Surrogate-model predictions

crystal, method, remark, work of separation [J/m²]
I4/mcm CoSn2(110) on R-3m NaN3(11-20), estimated r2SCAN+rVV10, this method failed a lab check: work of separation, 0.38
Pm-3m TmAu(110) on Fd-3m Ge(111), estimated r2SCAN+rVV10, this method failed a lab check: work of separation, 2.35
rhombohedral RbLuSe2(10-14)/trigonal Ho2O2Se(01-11) interface, estimated r2SCAN+rVV10, -, 0.57
Fm-3m YH2(111) on Pnnm Pd2B(010), estimated r2SCAN+rVV10, -, 2.27
cubic GaAs(111)B/tetragonal La2O2Te(101) interface, estimated r2SCAN+rVV10, -, 1.13
Bi(0001) on NbN(001) (rock salt structure), estimated r2SCAN+rVV10, "this method has passed no lab check, and failed one on pairs that react", 0.86
AlB2-type YbSi2(11-21)/monoclinic V2O5(001) interface, estimated r2SCAN+rVV10, this method failed a lab check: work of separation, 2.2
cubic Fe(110)/cubic LaNi2(111) interface, estimated r2SCAN+rVV10, -, 2.95
orthorhombic Y3Ge5(011)/L12 ThRh3(100) interface, estimated r2SCAN+rVV10, -, 4.58
tetragonal TiAl3(112)/rhombohedral KBrO3(11-20) interface, estimated r2SCAN+rVV10, this method failed a lab check: work of separation, 5.22
R-3 Pd20Te7(11-20) on R-3m As(0001), estimated r2SCAN+rVV10, -, 1.09
B2 TiRe(110)/tetragonal Th2N2Te(103) interface, estimated r2SCAN+rVV10, this method failed a lab check: work of separation, 2.58
hexagonal ZrB2(10-11)/fcc Pt(111) interface, estimated r2SCAN+rVV10, -, 4.57
orthorhombic NiSi(111)/orthorhombic ThS2(100) interface, estimated r2SCAN+rVV10, this method failed a lab check: work of separation, 1.31
hexagonal TaS2(0001)/trigonal GeO2(10-10) interface, estimated r2SCAN+rVV10, this method failed a lab check: work of separation, 0.56
Pm-3m Cu3Au(100) on Imm2 Cu2GeTe3(101), estimated r2SCAN+rVV10, -, 1.76
cubic ZrIr3(111)/fcc Th(111) interface, estimated r2SCAN+rVV10, -, 4.1
hexagonal Mg(10-11)/L12 HfIr3(100) interface, estimated r2SCAN+rVV10, -, 3.86
cubic GaAs(100)/orthorhombic Au2O3(110) interface, estimated r2SCAN+rVV10, -, 3.89
Pnma NiSi(001) on Pcca BiGaO3(001), estimated r2SCAN+rVV10, this method failed a lab check: work of separation, 1.79
SnSe(100) [Pnma]/cubic CsBr(110) interface, estimated r2SCAN+rVV10, -, 0.31
cubic ZrIr3(110)/hexagonal ScB2(10-11) interface, estimated r2SCAN+rVV10, -, 4.62
hexagonal NbB2(10-11)/marcasite-type NiSb2(010) interface, estimated r2SCAN+rVV10, -, 1.34
hexagonal Dy(0001)/cubic InSb(111)A interface, estimated r2SCAN+rVV10, this method failed a lab check: work of separation, 2.1
C2/m Ni3Sn4(100) on P63/mmc InGaO3(10-12), estimated r2SCAN+rVV10, this method failed a lab check: work of separation, 1.54
Pnma BaCO3(001) on R-3m RbNdO2(0001), estimated r2SCAN+rVV10, -, 0.69
hexagonal WC(10-10)/zinc-blende AlSb(110) interface, estimated r2SCAN+rVV10, this method failed a lab check: work of separation, 1.69
I4/mmm Sr3Ti2O7(001) on Fdd2 PdF4(010), estimated r2SCAN+rVV10, -, 1.61
η′-Cu6Sn5(100)/rhombohedral IrF3(10-14) interface, estimated r2SCAN+rVV10, this method failed a lab check: work of separation, 2.84
cubic Ti2C(100)/hexagonal NbN(10-10) interface, estimated r2SCAN+rVV10, -, 2.73
cubic HfRu(100)/tetragonal ZnF2(100) interface, estimated r2SCAN+rVV10, this method failed a lab check: work of separation, 3.05
tetragonal ZrSiS(001)/half-Heusler VFeSb(100) interface, estimated r2SCAN+rVV10, this method failed a lab check: work of separation, 1.57